amorphous Al<sub>15</sub>Sb<sub>40</sub>Te<sub>4</sub>Se<sub>41</sub> was studied in ML-r²SCAN (remark: a learned potential made the glass), where its DC dielectric constant equals 25. intermetallic Ga<sub>2</sub>VPt (Pmma) was studied in ML-r²SCAN, where its shear modulus equals 62 GPa.